ML-r2SCAN+rVV10 predicts that tetragonal In3AgP2Se2 (P-4m2, #115) has an energy of the next conduction band above the lowest one of 1.39 eV.
ML-r2SCAN+rVV10 predicts that triclinic C8H9N3O2S2 (P-1, #2) has an energy of the next conduction band above the lowest one of 0.08 eV.
ML-DFT (r2SCAN) predicts that orthorhombic ScRbF4 (Pmmn, #59) has an energy of the next conduction band above the lowest one of 0.03 eV.
ML-r2SCAN+rVV10 predicts that rhombohedral In2TlLiK4Br8 (R-3m, #166) has an energy of the next conduction band above the lowest one of 0.30 eV.
ML-r2SCAN+rVV10 predicts that rhombohedral Fr3As2PS9 (R32, #155) has an energy of the next conduction band above the lowest one of 0.18 eV.
ML-DFT (r2SCAN) predicts that LiAlSi2S6 (P21/c) has an energy of the next conduction band above the lowest one of 0.06 eV.
ML-r2SCAN+rVV10 gives triclinic Zn4Pr3Rb3Se16 (P-1, #2) an energy of the next conduction band above the lowest one of 0.16 eV.
ML-DFT (r2SCAN) predicts that tetragonal LuInV2O8 (I-4m2, #119) has an energy of the next conduction band above the lowest one of 0.40 eV.